Surrogate-model predictions

With estimated r²SCAN+rVV10, we obtain for tetragonal W₅Si₃(110)/hexagonal LiPd(0001) an interface separation energy of 3.7 J m⁻².